crystal; space group; case; functional; remark; result
Cs₄Na₃Sn₂HgF₁₅; P1̄; -; ML-HSE06; -; estimated E_gap 4.26 eV
PmPd₂In; Fm3̄m; -; ML-r2SCAN, from the Fermi surface; -; mean plasma energy ħω_p 5.60 eV
Sb; R3̄m; isolated Ti impurity; ML-r2SCAN+rVV10; -; dissolution energy from the elemental solute 0.70 eV
LuGaF₆; Fm3̄m; -; ML-r2SCAN; -; estimated E_gap 7.29 eV
NaMgBr₃; Pnma; -; ML-r2SCAN+U+rVV10 and PBEsol+U; -; electronic dielectric constant 3.41
YTeF; P63/mmc; -; ML-r2SCAN; -; estimated E_gap 1.19 eV
amorphous Si31H38N19Fe12 at 2.465 g/cm³; -; -; ML-r2SCAN; a learned potential made the glass; static dielectric constant ε_0 10.0
film of TiZn₃ on H-terminated diamond(110); -; -; ML-r2SCAN with HSE06 band edges; this method failed a lab check; n-type barrier height 4.91 eV
a-FeNiBP (atomic ratio Fe:Ni:B:P = 51:19:19:11); -; -; ML-r2SCAN; "a learned potential made the glass; the modulus is about 15% above a fully relaxed glass's"; Young's modulus 161 GPa
La₆MgNi₂; Immm; -; ML-r2SCAN; -; formation energy from the elements -0.16 eV/atom
Ti₆H₉N₃Te₃; P6₃/m; -; ML-r2SCAN+rVV10; -; m_h* 0.54 m₀
non-crystalline Al₄₄.₁O₃₅.₂N₂₀.₇; -; -; ML-r2SCAN; a learned potential made the glass; energy of formation -2.34 eV/atom
Ta₂ZnSn₂Ge₃Pb₆; Pc; -; ML-r2SCAN+rVV10; -; B_0 61 GPa
CsHoCdTe₃; Cmcm; substitutional As on the Ho site (As_Ho), in the growth that favours it most; ML-r2SCAN+rVV10 with HSE06 band edges; further charges may be stable; energy of defect formation with the Fermi level at the gap centre 1.02 eV
amorphous Hf80Al20 oxynitride with 34% N; -; -; ML-r2SCAN; a learned potential made the glass; static dielectric constant ε_0 20.8
non-crystalline Ga₂₉.₂Ta₇.₇O₆₃.₁; -; -; ML-r2SCAN; a learned potential made the glass; energy of formation -2.45 eV/atom